CaAlGa2Cu4Au5 (Cmmm); ML-r²SCAN; speed of sound (transverse waves): 1.69 km/s
triclinic C4H6ZnO2S4 (P1, triclinic); ML-r²SCAN+rVV10; speed of sound (transverse waves): 2.00 km/s